# Machine-learning estimates for possibly hypothetical materials (not simulated directly)

Compound  Symmetry  System  Theory  Result
Ba2PN3  Cmce  (100) surface  ML-r²SCAN  surface formation energy 0.53 J/m²
cubic LiF (100) with a cubic GaSb (110) overlayer  -  -  ML-r2SCAN+rVV10 with HSE06 band edges  Ev(GaSb) - Ev(LiF) 5.06 eV